* Cs10Nb2Pb5Sn4S8 in Cm: ML-r2SCAN high-frequency dielectric constant ε∞ (r2SCAN) 6.06
* Na₃BeScSi₂O₈ in P2₁2₁2, no. 18: ML-r2SCAN optical permittivity ε_opt 2.73